Formula & Space group & Case & Method & Remark & Result \\
\hline
CaAl$_{2}$O$_{4}$ & R3m & C replacing O & an ML model of the study of a defect (r2SCAN, against HSE06's band edges) & further charges may be stable & energy of formation of the defect with the Fermi energy at the gap centre, in the growth limit that favours it 3.50 eV \\
AlGaN$_{2}$(000$\bar{1}$)–PtSn$_{4}$ interface & - & - & ML-r2SCAN meta-GGA & - & interfacial energy 1.81 J m⁻² \\
CaCu$_{3}$Al & I4mm & (101)-oriented surface & ML-DFT (PBEsol) & - & surface energy 1.19 J m⁻² \\
non-crystalline 70.6TiO$_{2}$-22.5GeO$_{2}$-7P$_{2}$O$_{5}$ (mol%) & - & - & ML-r2SCAN+rVV10 & a learned potential made the glass & elastic modulus 86 GPa \\